Sr4CaTe5 (I4/mmm, #139) | ML-r2SCAN+rVV10 | highest phonon frequency 191 cm-1
InAlMoO6 (P-31c, #163) | ML-r2SCAN | highest phonon frequency 822 cm-1
Sc5P4 (Cmce, #64) | ML-r2SCAN+rVV10 | highest phonon frequency 380 cm-1
NaYS2 (R-3m, #166) | ML-r2SCAN | highest phonon frequency 328 cm-1
Mo6Os7 (R-3m, #166) | ML-r2SCAN | highest phonon frequency 265 cm-1
Y7Zn9Te2Ir3O22 (P-1, #2) | ML-r2SCAN | highest phonon frequency 684 cm-1
Cs2CdBr2Cl2 (I4/mmm, #139) | ML-r2SCAN+rVV10 | highest phonon frequency 250 cm-1
YPtGe (P-62m) | ML-r2SCAN | highest phonon frequency 230 cm-1
Be2Ga2Se5 (P-3m1, #164) | ML-r2SCAN+rVV10 | highest phonon frequency 561 cm-1
LuCuS2 (P-4, #81) | ML-r2SCAN | highest phonon frequency 350 cm-1
Zn2Al2Se5 (P-3m1, #164) | ML-r2SCAN+rVV10 | highest phonon frequency 462 cm-1
V(SO4)F (C2/c, #15) | ML-r2SCAN+U | highest phonon frequency 1264 cm-1
Hf2Ti13Rh2C11 (F-43m, #216) | ML-r2SCAN | highest phonon frequency 717 cm-1
Hf2Ni9Te (R32) | ML-r2SCAN+rVV10 | highest phonon frequency 287 cm-1
ScCoBC (P4/nmm) | ML-r2SCAN | highest phonon frequency 1157 cm-1
C19H18N2O (Cc, #9) | ML-r2SCAN | highest phonon frequency 3257 cm-1
Cr(NH3)3Br3 (P-1, #2) | ML-r2SCAN | highest phonon frequency 3467 cm-1
Al7SbTe16O44 (P1) | ML-r2SCAN | highest phonon frequency 865 cm-1
CdC4N2H4Cl2 (C2/m) | ML-r2SCAN+rVV10 | highest phonon frequency 3268 cm-1
LiTiAgTe3 (Cmc21) | ML-r2SCAN+rVV10 | highest phonon frequency 329 cm-1
triclinic Ag2Mo2O7 | ML-r2SCAN | highest phonon frequency 953 cm-1
Na2(O2)Cl (C2/m, #12) | ML-r2SCAN | highest phonon frequency 1111 cm-1
BeSiN2 (I-42d, #122) | ML-r2SCAN | highest phonon frequency 1066 cm-1
FeNb3O8 (Cm, #8) | ML-r2SCAN+U | highest phonon frequency 932 cm-1